Estimates, from a fitted model

# ML-estimated mean atomic volume [Å³]; ML-estimated formation enthalpy [eV/atom]; ML-estimated Debye temperature [K]; ML-estimated bulk modulus [GPa]
monoclinic Pb2HgBi4S9 (C2/m, #12): 25.1, -0.37, 181, 42.0
ErIr2Bi: 19.53, -0.53, 192, 147
Ca3Fe2Ru3O12: 11.42, -2.06, 496, 152
AuTiCl: 19.44, -0.93, 187, 56
BiCoLa3S7: 23.4, -1.71, 252, 58
CsAsBrF3: 24.8, -2.13, 135, 10.3
RbZnBiP2O8: 14.51, -2.20, 323, 50.0
Ti3In4Cl12: 26.5, -1.51, 166, 16.3
In3Zr5: 22.6, -0.42, 266, 96
MgNa6Ge2: 26.3, -0.23, 285, 24.1
Cu3Nb4NdO12: 11.94, -2.50, 457, 155
hexagonal CuGeSb3S7 (P6_3, #173): 22.6, -0.34, 235, 34.5
Ga2Ge4Sr3O14: 13.08, -2.47, 441, 106
NiIr2Se4: 18.02, -0.34, 224, 91
CaMn0.4Zn0.6SiHO5: 10.58, -2.55, 525, 107
YTi: 24.5, -0.04, 282, 60
Ca3GeBr2: 29.1, -1.64, 278, 32.4
GdCsTe2: 39.6, -1.60, 158, 27.2
Fe0.95Ni0.05O3Y: 11.27, -2.86, 531, 183
YbRbCl3: 30.7, -2.52, 196, 25.9
LaTePt: 26.3, -1.32, 207, 84
NiB2F8: 11.33, -2.77, 388, 25.5
H5C9BrO: 11.29, -0.03, 245, 11.0
CaTa3.03Nb0.97O11: 12.77, -3.15, 411, 169